Pd8Bi2Se in C2/m | ML-DFT (r2SCAN) | estimated band gap: 0.00 eV
BiAs3Pd18Au16 in R3m | ML-DFT (r2SCAN) | estimated band gap: 0.00 eV
MnNb2Zn in P4/mmm | ML-DFT (r2SCAN) | estimated band gap: 0.00 eV
Cu2InBS4 in I-4 | ML-DFT (r2SCAN) | estimated band gap: 1.59 eV
Ca2LaMn2O7 in Cmcm | ML-r²SCAN+U | estimated band gap: 0.00 eV
ZrRhPdPt in Pmmm | ML-DFT (r2SCAN) | estimated band gap: 0.00 eV
LiMg7V15PO32 in P1 | ML-r²SCAN+U | estimated band gap: 0.69 eV
NiTl2P in Pbcm | ML-DFT (r2SCAN) | estimated band gap: 0.00 eV